Values estimated by a neural network for real and hypothetical materials (not simulated directly):

TaNi3Ge2 (space group Cmmm), (010) surface; ML-DFT (r2SCAN); adsorption energy E_ads of F at the r2SCAN level -0.50 eV
a-Al-Si-Sr-O (cation ratio Al:Si:Sr = 54:42:4); ML-DFT (r2SCAN) (remark: a learned potential made the glass); formation energy -3.04 eV per atom